Output of a DFT surrogate for known or invented materials (not simulated directly)

[ML-r2SCAN meta-GGA] Ag6InFe in No. 148: daylight through a 10 nm film = 27 %
[ML-r2SCAN meta-GGA] HfNbZn6Rh4 in No. 71: daylight through a 10 nm film = 20 %
[ML-r2SCAN meta-GGA] LaPuSc in No. 10: daylight through a 10 nm film = 19 %
[ML-r2SCAN meta-GGA] Y4SnPSe2 in No. 10: daylight through a 10 nm film = 47 %
[ML-r2SCAN meta-GGA] LiSr2Ga3 in No. 70: daylight through a 10 nm film = 34 %
[ML-r2SCAN meta-GGA] YbZn in No. 221: daylight through a 10 nm film = 39 %
[ML-r2SCAN meta-GGA] CuBa5 in P4/mmm: daylight through a 10 nm film = 50 %
[ML-r2SCAN meta-GGA] Ta4ZnIr3Au20 in P4/mmm: daylight through a 10 nm film = 25 %
[ML-r2SCAN meta-GGA] Mg3Tl5 in No. 63: daylight through a 10 nm film = 19 %
[ML-r²SCAN+rVV10] InGaS in No. 157: daylight through a 10 nm film = 21 %
[ML-r2SCAN meta-GGA] Y3PtC4 in No. 71: daylight through a 10 nm film = 40 %
[ML-r2SCAN meta-GGA] Hf3Ga3Co2Sn5Au in No. 166: daylight through a 10 nm film = 17 %
[ML-r2SCAN meta-GGA] VIn5Ag3Pd in No. 47: daylight through a 10 nm film = 18 %
[ML-r2SCAN meta-GGA] Ba2Dy3Zn4Ga4Cu6 in No. 71: daylight through a 10 nm film = 28 %
[ML-r2SCAN meta-GGA] V6InSb in No. 187: daylight through a 10 nm film = 18 %
[ML-r2SCAN meta-GGA] W5Mo4 in No. 139: daylight through a 10 nm film = 16 %